Surrogate-model predictions for materials that may not exist (not first-principles results):

Calculations on the (101) surface of BeAlInGa4 [I4/mmm] with ML-r²SCAN yield an electron work function of 4.21 eV.

With ML-r²SCAN, we obtain for the Pt2AsP2(20-1) surface [C2/m] an electron work function of 5.07 eV.

With ML-r²SCAN, we obtain for the NaCl-type scandium monohydride(311) surface an electron work function of 3.04 eV.

With ML-r²SCAN, we obtain for the Nb4ZnC2(001) surface [Cmcm] an electron work function of 3.81 eV.